Pr5Cr4In5Co6 (#107), neutral Co vacancy (VCo), Co-rich conditions
functional: ML-r2SCAN
ΔEf: 0.38 eV

Np3RuO11 (P4/mmm), neutral O vacancy, O-rich
functional: ML-r2SCAN
ΔEf: 1.39 eV

SrZr4Br3N5 (P4/nmm), neutral N vacancy, N-rich
functional: ML-PBEsol
ΔEf: 3.16 eV

La3Ce2PuN6 (#12), neutral N vacancy (VN), N-rich conditions
functional: ML-r2SCAN
ΔEf: 3.26 eV

PtZnGa (#194), neutral Pt vacancy (VPt), Pt-rich conditions
functional: ML-r2SCAN
ΔEf: 1.29 eV

ScAl4N5 (#186), neutral N vacancy (VN), N-rich conditions
functional: ML-r2SCAN
ΔEf: 4.86 eV

Li32ScHf15N31 (#8), neutral N vacancy (VN), N-rich conditions
functional: ML-r2SCAN
ΔEf: 4.62 eV

La3TiFeSiB3 (#189), neutral Si vacancy (VSi), Si-rich conditions
functional: ML-r2SCAN
ΔEf: 2.47 eV

TlCdAs3S6 (#14), neutral As vacancy (VAs), As-rich conditions
functional: ML-r²SCAN+rVV10
ΔEf: 1.68 eV

Sr4Hg3Tl (#139), neutral Sr vacancy (VSr), Sr-rich conditions
functional: ML-r2SCAN
ΔEf: 1.83 eV

Sr4ZrW2TaO12 (R-3), neutral O vacancy, O-rich
functional: ML-r2SCAN
ΔEf: 6.15 eV

Y2MgSi2Ni2O10 (#62), neutral Ni vacancy (VNi), Ni-rich conditions
functional: ML-r²SCAN+U
ΔEf: 4.74 eV

Nd4PmY3Se8 (R-3m), neutral Nd vacancy, Nd-rich
functional: ML-r²SCAN+rVV10
ΔEf: 0.97 eV

BaSnSi3S9 (P-6c2), neutral Ba vacancy, Ba-rich
functional: ML-r2SCAN
ΔEf: 7.95 eV

ZnAl2Se4 (#74), neutral Se vacancy (VSe), Se-rich conditions
functional: ML-r²SCAN+D4
ΔEf: 2.47 eV

Ba4PuN5 (#79), neutral Pu vacancy (VPu), Pu-rich conditions
functional: ML-r2SCAN
ΔEf: 7.60 eV